Formula & Symmetry & Theory & Remark & Estimated E$_{g}$ (direct) [eV] \\
\hline
monoclinic Cd$_{2}$(AsO$_{4}$)F & C2/c, no. 15 & ML-DFT-r2SCAN & - & 2.58 \\
Cu8WMo3Te16 & P-4m2 & ML-DFT-HSE06 & - & 1.04 \\
rhombohedral samarium yttrium telluride SmYTe$_{3}$ & R3m, no. 160 & ML-HSE06+D3 & 4f levels left out & 2.06 \\
Cs3PbCa2Br9 & P-3m1 & ML-DFT-HSE06 & - & 4.85 \\
monoclinic nickel fluoride NiF$_{4}$ & P2$_{1}$/c, no. 14 & ML-r2SCAN+U & - & 2.10 \\
orthorhombic As$_{2}$S$_{3}$ & Pnma, no. 62 & ML-r2SCAN+rVV10 & - & 1.44 \\
Ca4As2S & R3m & ML-DFT-HSE06 & - & 2.25 \\
Cs2Pa2O5F2 & I4/mmm & ML-DFT-r2SCAN & - & 3.23 \\